To the reader: each result here is what a machine-learned model estimates the named functional would give, not a calculation or measurement. Some random noise has been added.

Based on ML-predicted r2SCAN, the film-substrate work of separation (including relaxation, with the impurity remaining on the surface where it is more stable) for a film of Ti(0001) on FeB-type TiB(210) with C at 0.56 monolayer coverage at the interface (remark: not checked against measurements) is estimated at 4.0 J/m².
For the relaxed separation work (lower of the values for leaving the impurity on the film or on the substrate) for Ir(111) in contact with Sr-ended SrHfO3(010) (orthorhombic perovskite structure) across an interface containing 0.67 ML of P (remark: this method failed a lab check: a work of adhesion's change between two substrates), the ML-predicted r2SCAN+rVV10 value is 0.7 J/m².
Density functional theory with ML-predicted r2SCAN+rVV10 puts the relaxed work of separation (impurity left on the energetically preferred surface) for the Mo(110)/β-gallia-type Ga2O3(100) interface after the addition of Cl at an areal density of 2.8 nm^-2 (remark: this method failed a lab check: a work of adhesion's change between two substrates) at 0.28 J/m2.
Entry for the Ag(001)/cubic perovskite-type SrMoO3(110) stack with H at 0.31 monolayer coverage between the layers (remark: this method has passed no lab check, and failed one on pairs that react): ML-predicted r2SCAN+rVV10 work of separation (relaxed, with the impurity staying on whichever surface gives the lower energy) = 1.0 J/m2.
For the relaxed work of separation (impurity left on the energetically preferred surface) for Os(0001) on TaN(10-11) (ε-TaN structure) with N at 9.9 atoms per nm² between them (remark: not checked against measurements), the ML-predicted r2SCAN value is 1.5 J/m2.
For a system consisting of the RuAl(110)-on-TiC(001) (rock salt structure) interface carrying 1/3 ML of F (remark: this method has passed no lab check, and failed one on pairs that react), the ML-predicted r2SCAN+rVV10 impurity-modified work of separation is 0.8 J/m2.
As for the Sn(100)-on-Li2O(111) (antifluorite structure) interface carrying B at 3.4 atoms per nm² (remark: this method failed a lab check: a work of adhesion's change between two substrates), the interfacial work of separation (both surfaces relaxed, impurity retained by the one that binds it more strongly) with ML-predicted r2SCAN+rVV10 comes out at 0.8 J/m2.
When Ti-ended PbTiO3(100) (tetragonal perovskite structure) covered first with 6.1e14 F atoms per square centimetre and then with Au(111) (remark: this method failed a lab check: a work of adhesion's change between two substrates) is treated with ML-predicted r2SCAN+rVV10, the interfacial work of separation (both surfaces relaxed, impurity retained by the one that binds it more strongly) is 1.0 J/m2.
In ML-predicted r2SCAN, the interfacial work of separation (both surfaces relaxed, impurity retained by the one that binds it more strongly) associated with Pd(001) deposited over H at 10.3 atoms per nm² on baddeleyite-type HfO2(111) (remark: not checked against measurements) is 0.5 J/m².
The short answer is that the ML-predicted r2SCAN+rVV10 work of separation (relaxed separated slabs minus the joined interface, per unit area, with the impurity on its preferred side) for rock salt-type TiN(110) coated with Pd(111), with Cl at 4.5 atoms per nm² at the boundary (remark: this method has passed no lab check, and failed one on pairs that react) is 0.44 J/m².
This section concerns the Mo(110)/Hf-ended orthorhombic perovskite-type SrHfO3(101) junction incorporating C at 0.22 monolayer coverage (remark: this method failed a lab check: a work of adhesion's change between two substrates), whose relaxed separation energy per unit area in ML-predicted r2SCAN+rVV10 is 1.7 J/m2.
What does ML-predicted r2SCAN give for the work of separation after relaxation of an interface holding 0.56 ML of H between Pb(001) and MnP-type NiSi(111) (remark: not checked against measurements)? 0.86 J/m².
At the ML-predicted r2SCAN+rVV10 level, the relaxed adhesion energy (work per area to split the interface, minimized over which surface keeps the impurity) for a film of Ag(001) on B-type pentoxide-type Nb2O5(111) with 6.9e14 atoms/cm² of H at the interface (remark: this method failed a lab check: a work of adhesion's change between two substrates) is about 0.6 J/m2.
Going by ML-predicted r2SCAN, the work of separation (relaxed, with the impurity staying on whichever surface gives the lower energy) for an interface holding Al at a dose of 1.2e15 cm^-2 between CuAu(101) and Hf-ended HfB2(0001) (aluminium diboride structure) (remark: not checked against measurements) should be 2.6 J/m2.
ML-predicted r2SCAN predicts the separation energy per unit area (after relaxation, impurity kept on the side that minimizes the energy) for B-ended aluminium diboride-type ZrB2(0001) coated with Pb(111), with Mg impurities at 1.2e15 cm⁻² at the boundary (remark: not checked against measurements) to be about 1.0 J/m2.
The entry for TiN(001) on bixbyite-type Y2O3(110) with an amount of N equivalent to 0.11 ML between them (remark: this method failed a lab check: a work of adhesion's change between two substrates) records the ML-predicted r2SCAN+rVV10 relaxed work of separation (cost per unit area of detaching the film, with the impurity on the more favourable face) as 1.5 J/m2.
For the In(101)/baddeleyite-type ZrO2(001) interface with B impurities at 4.5e14 cm⁻² (remark: this method failed a lab check: a work of adhesion's change between two substrates), the ML-predicted r2SCAN+rVV10 relaxed separation work (lower of the values for leaving the impurity on the film or on the substrate) is about 0.63 J/m2.
Turning to Ti-ended aluminium diboride-type TiB2(0001) covered first with Cl at 11.7 atoms per nm² and then with Al3Sc(111) (remark: this method has passed no lab check, and failed one on pairs that react), the ML-predicted r2SCAN+rVV10 relaxed separation work (lower of the values for leaving the impurity on the film or on the substrate) amounts to 0.5 J/m².
